Values estimated by a neural network (not first-principles results)

compound, symmetry, theory, remark, result
AlV2BO8, Cm, ML-r2SCAN, -, energy separation ΔE to the next valence band 0.191 eV
Pd(111) on Li3PO4(110) (lithiophosphate structure), -, ML-r2SCAN+rVV10, this method failed a lab check, angle of contact 131 °
SrCuSF, P4/nmm, ML-r2SCAN and HSE06, -, sub-gap reflectivity R 0.129
Ba2NaGe2, C2/m, ML-r2SCAN, -, reflectivity (550 nm) 40.3 %